| crystal | space group | case | theory | remark | result |
|---|---|---|---|---|---|
| Zn2Fe7O12 | #12 | temperature: 300 K | ML-r2SCAN+U | - | κ_lat without phonon-isotope scattering 11 W/(m K) |
| melt-quenched amorphous Ge–Si–Se–S (2 at.% Ge, 17 at.% Si, 72 at.% Se and 9 at.% S) | - | - | ML-r2SCAN+D3 | a learned potential made the glass | per-atom formation energy -0.2 eV atom⁻¹ |
| Pt5Sb | #12 | - | ML-HSE06 | - | estimated bandgap energy 0.0 eV |
| TiCa2MoO6 | #146 | - | ML-r2SCAN+U | - | me* 3 m_e |